{"formula": "Rb2KCrBr6", "sg": "#14", "xc": "ML-r2SCAN+U+rVV10 shifted to the HSE06 gap", "onset of direct absorption at 1 per μm [eV]": 3.46}
{"formula": "SrGdLiSe2S", "sg": "Cmcm", "xc": "ML-r2SCAN shifted to the HSE06 gap", "onset of direct absorption at 1 per μm [eV]": 3.11}
{"formula": "Ag2GaSbS4", "sg": "Pnma", "xc": "ML-r2SCAN shifted to the HSE06 gap", "onset of direct absorption at 1 per μm [eV]": 2.46}
{"formula": "LiPH2O2", "sg": "C2/m", "xc": "ML-r2SCAN+rVV10 shifted to the HSE06 gap", "onset of direct absorption at 1 per μm [eV]": 7.33}
{"formula": "Yb2O2(HfO3)", "sg": "#63", "xc": "ML-r2SCAN shifted to the HSE06 gap", "onset of direct absorption at 1 per μm [eV]": 4.96}
{"formula": "Sb2OSe2", "sg": "#2", "xc": "ML-r2SCAN+rVV10 shifted to the HSE06 gap", "onset of direct absorption at 1 per μm [eV]": 1.72}
{"formula": "CsPb2F5", "sg": "#139", "xc": "ML-r2SCAN+rVV10 shifted to the HSE06 gap", "onset of direct absorption at 1 per μm [eV]": 4.94}
{"formula": "Ga2Te2BrCl", "sg": "#12", "xc": "ML-r2SCAN+rVV10 shifted to the HSE06 gap", "onset of direct absorption at 1 per μm [eV]": 2.69}
{"formula": "LiLaO2", "sg": "Pnma", "xc": "ML-r2SCAN shifted to the HSE06 gap", "onset of direct absorption at 1 per μm [eV]": 5.55}
{"formula": "KNaZrO3", "sg": "#63", "xc": "ML-r2SCAN shifted to the HSE06 gap", "onset of direct absorption at 1 per μm [eV]": 5.74}
{"formula": "CsZnCr2O8", "sg": "#119", "xc": "ML-r2SCAN+U shifted to the HSE06 gap", "onset of direct absorption at 1 per μm [eV]": 2.27}
{"formula": "SrBiO2I", "sg": "#62", "xc": "ML-r2SCAN+rVV10 shifted to the HSE06 gap", "onset of direct absorption at 1 per μm [eV]": 4.51}